Machine-learning estimates, not calculations

Task: estimate the surrogate HSE06 result for a single Mn interstitial and the Na_Ga substitutional defect side by side in wurtzite GaN.
Answer: binding energy of the +2 complex 2.97 eV

Task: estimate the ML-predicted r2SCAN result for W in interstitial configuration, q = +6 in Al2O3 (θ-phase).
Answer: hopping barrier for long-range diffusion 2.6 eV